Machine-learning estimates, not calculations

According to ML-r²SCAN+rVV10, a tetragonal Rb2HgO2(101)/orthorhombic SrCaGe(001) junction has a work per unit area to separate the interface into two free surfaces of 0.83 J/m². According to ML-r²SCAN+rVV10, a cubic ScF3(110)/cubic PbTiO3(100) junction has a work per unit area to separate the interface into two free surfaces of 1.16 J/m². According to ML-r²SCAN+rVV10, a C15 YRh2(110)/monoclinic Pd7Se2(001) junction has a work per unit area to separate the interface into two free surfaces of 3.4 J/m². At the ML-r²SCAN+rVV10 level, a trigonal Ta2C(01-11)/monoclinic CoGe(100) junction shows a work per unit area to separate the interface into two free surfaces of 3.87 J/m². At the ML-r²SCAN+rVV10 level, a cubic NiMnSb(100)/chalcopyrite MgGeP2(001) junction (remark: this method failed a lab check: work of separation) shows a work per unit area to separate the interface into two free surfaces of 2.72 J/m². According to ML-r²SCAN+rVV10, a rock-salt MgO(100)/pyrite-type RuSe2(100) junction has a work per unit area to separate the interface into two free surfaces of 0.5 J/m². According to ML-r²SCAN+rVV10, a body-centered tetragonal In(110)/rhombohedral KLaO2(10-14) junction (remark: this method failed a lab check: work of separation) has a work per unit area to separate the interface into two free surfaces of 0.6 J/m². At the ML-r²SCAN+rVV10 level, Fm-3m Al(111) on Fm-3m Co2MnSn(111) shows a work per unit area to separate the interface into two free surfaces of 3.99 J/m². According to ML-r²SCAN+rVV10, a hexagonal Ta5N6(0001)/TaN(10-10) (P-62m) junction has a work per unit area to separate the interface into two free surfaces of 3.54 J/m². According to ML-r²SCAN+rVV10, the interface between Al3Sc(111) and rutile-type TiO2(100) (remark: this method failed a lab check: a work of adhesion's change between two substrates) has a reversible work per unit area to separate the interface into two free surfaces of 1.19 J/m². At the ML-r²SCAN+rVV10 level, P6/mmm ZrB2(0001) on Fm-3m Ag(111) shows a work per unit area to separate the interface into two free surfaces of 3.07 J/m². According to ML-r²SCAN+rVV10, Pm-3m ScPt3(111) on Fm-3m KH(100) (remark: this method failed a lab check: work of separation) has a work per unit area to separate the interface into two free surfaces of 1.02 J/m². At the ML-r²SCAN+rVV10 level, a hexagonal FeSn(0001)/orthorhombic SiS2(100) junction (remark: this method failed a lab check: work of separation) shows a work per unit area to separate the interface into two free surfaces of 1.51 J/m². According to ML-r²SCAN+rVV10, a tetragonal CoPt(001)/tetragonal Zr5Te4(110) junction has a work per unit area to separate the interface into two free surfaces of 2.23 J/m². At the ML-r²SCAN+rVV10 level, a fcc Cu(110)/orthorhombic FeSe2(010) junction (remark: this method failed a lab check: work of separation) shows a work per unit area to separate the interface into two free surfaces of 1.72 J/m². According to ML-r²SCAN+rVV10, an orthorhombic Bi2SiO5(100)/monoclinic HfZrO4(10-2) [ferroelectric hafnia (210)] junction has a work per unit area to separate the interface into two free surfaces of 1.86 J/m². According to ML-r²SCAN+rVV10, a cubic Ca(110)/tetragonal Ni3P(110) junction has a work per unit area to separate the interface into two free surfaces of 2.31 J/m². At the ML-r²SCAN+rVV10 level, the interface between CuAu(101) and B-terminated MoB2(0001) (remark: this method has passed no lab check, and failed one on pairs that react) shows a reversible work per unit area to separate the interface into two free surfaces of 2.59 J/m². According to ML-r²SCAN+rVV10, a tetragonal ZnGeP2(101)/cubic ScF3(110) junction has a work per unit area to separate the interface into two free surfaces of 0.53 J/m². According to ML-r²SCAN+rVV10, Pm-3m Ni3Si(110) on C2/c BiVO4(010) (remark: this method failed a lab check: work of separation) has a work per unit area to separate the interface into two free surfaces of 1.79 J/m². According to ML-r²SCAN+rVV10, an α-Pt2Si(112)/fcc Rh(100) junction has a work per unit area to separate the interface into two free surfaces of 4.06 J/m². According to ML-r²SCAN+rVV10, Im-3m K(110) on P63/mmc Ru(0001) has a work per unit area to separate the interface into two free surfaces of 1.21 J/m². At the ML-r²SCAN+rVV10 level, a cubic Pd3Sn(110)/tetragonal Bi2O2Te(103) junction (remark: this method failed a lab check: work of separation) shows a work per unit area to separate the interface into two free surfaces of 1.74 J/m². At the ML-r²SCAN+rVV10 level, the interface between Ir(111) and ZnO(11−20) (remark: this method failed a lab check: a work of adhesion's change between two substrates) shows a reversible work per unit area to separate the interface into two free surfaces of 1.53 J/m².